All results below come from a machine-learned surrogate that estimates what the named method would give; none is a calculation or measurement. Some random noise has been added.

The complex binding energy (positive if bound) for neutral defects that ML-HSE assigns to a pair made of a chlorine dopant on an oxygen site and interstitial tungsten in monoclinic ZrO2 is about -0.91 eV.
Estimated segregation energy per atom (most stable interface position minus a position inside the semiconductor) for substitutional sulfur on the Ge site at the interface between Y3Si5 and Ge(110) (remark: an idealized interface) (ML-r²SCAN): about -2.5 eV.
We consider the Li–Mn complex (Li(Ge)–Mn(Ge)) in zinc-blende Si0.5Ge0.5 (#216, alloy with ordered site occupancy), for which the ML-HSE pair binding energy for neutral pair from neutral constituents (positive = bound) is about 0.85 eV.
Property: pairing energy (positive means attraction) for neutral defects; system: the complex formed by substitutional N on the Ge site and substitutional Ta on the Si site in zincblende SiGe (ordered mixed crystal); ML-HSE value: 2.81 eV.
Modelling interstitial Al next to interstitial N in zinc-blende SiGe (F-43m, an ordered alloy) with ML-HSE, one finds that the E_bind (energy cost of separating the pair) for neutral defects is about 2.73 eV.
Here the total binding energy (fully separated minus clustered, neutral charge states throughout) for a cluster of three B and one C substituted next to a vacancy in diamond-cubic Ge (Fd-3m) is given by ML-HSE as about 0.2 eV.
As for the chromium-on-W substitution immediately neighbouring the vanadium adatom in WSe2 monolayer, the neutral binding energy (referenced to the two isolated neutral defects, positive if pairing is favoured) with ML-HSE comes out at 2.1 eV.
The table lists the ML-HSE cumulative binding energy for a dopant-vacancy complex of composition Zn2Sn2V in diamond-cubic Ge (Fd-3m) (remark: all defects neutral) as 3.14 eV.
In this work, the separation energy per unit area (after relaxation, impurity kept on the side that minimizes the energy) for an interface holding chlorine at 0.65 monolayer coverage between RuAl(110) and Hf-terminated orthorhombic perovskite-type SrHfO3(101) (remark: not checked against measurements) at the ML-r²SCAN level is 0.1 J m-2.
For the segregation energy (negative when the best interface site is more stable than a site inside the semiconductor) for a single tellurium atom replacing Si at the interface between Na and SiGe(100) (remark: an idealized interface), the ML-r²SCAN value is about -1.62 eV.
The predicted relaxed separation work (lower of the values for leaving the impurity on the film or on the substrate) for NiAl(110) on FeB-type TiB(101) with 0.17 ML of zirconium between them (remark: this method has passed no lab check, and failed one on pairs that react), using ML-r²SCAN+rVV10, is about 2.64 J m-2.
Note that the ML-HSE E_b (energy cost of separating the pair) for neutral defects for Be on Si's site next to Ta on Si's site in zinc-blende SiGe (F-43m, an ordered alloy) is 1.2 eV.
With ML-r²SCAN, the dopant segregation energy (best interface site relative to the semiconductor interior, negative if the interface is preferred) for the Se_Si substitutional defect at the interface of Si(100) with an overlayer of ScPd2Ga (remark: an idealized interface) is about -1.9 eV.
Based on ML-r²SCAN, the best-site segregation energy (interface minus semiconductor interior) for Ru on Si(110) with the manganese interstitial at the interface (remark: an idealized interface) is estimated at about -3.2 eV.
The value we adopt for the ML-r²SCAN bulk-to-interface segregation energy of a substitutional indium atom placed at the Be-on-Si(110) interface (remark: an idealized interface) is -1.5 eV.
